Estimates for ideal, clean interfaces

formula  functional  remark  work of separation [J/m²]
ScSe(100) [Fm-3m]/InI(010) [Cmcm] interface  ML-predicted r2SCAN+rVV10  this method failed a lab check: work of separation  0.39
Ni3Sn4(001) [C2/m]/PaAs2(001) [P4/nmm] interface  ML-predicted r2SCAN+rVV10  -  1.46
Cmcm Fe3Al2Si4(010) on Pm-3m TiRe(110)  ML-predicted r2SCAN+rVV10  -  4.16
Pmc21 ScAlN2(110) [wurtzite (10-10)] on R-3m RbLaS2(10-11)  ML-predicted r2SCAN+rVV10  -  0.98